# A fitted model's guesses for materials that may not exist (not simulated directly)

Calculations on the rhombohedral MoB2-type MoB2 (01−12)–TiN (001) interface with ML-r2SCAN+rVV10 (remark: this method failed a lab check) yield a work of separation of 2.34 J/m².